1. SrZnNi(AsO$_{4}$)$_{2}$ (P-1): ML-r²SCAN+U widest phonon gap 190 cm-1
2. Cs$_{2}$NbAg$_{4}$Po$_{4}$Au (P1): ML-r²SCAN+rVV10 predicted least direct gap with spin-orbit coupling 0.92 eV